Hf₂Sb₃ (space group P2₁/m, No. 11)
functional: ML-r²SCAN+rVV10
colour parameter L*: 74.5

PtAg₆In (space group Amm2, No. 38)
functional: ML-DFT-r2SCAN
colour parameter L*: 88.8

Ni₂ZnSi (space group Fm-3m, No. 225)
functional: ML-DFT-r2SCAN
colour parameter L*: 66.6

Nb₁₄LaIn (space group P4/mmm, No. 123)
functional: ML-DFT-r2SCAN
colour parameter L*: 81.5